Calculated results with some random noise added

Formula & Case & Theory & Binding energy (positive if they attract) (Lu_Hf(0) + Ta_Hf(+1) → Lu_Hf–Ta_Hf(+1)) [eV] \\
\hline
monoclinic HfO2 & first-neighbour pair formed by substitutional Lu on the Hf site and substitutional Ta on the Hf site & approximate HSE06 & 0.25 \\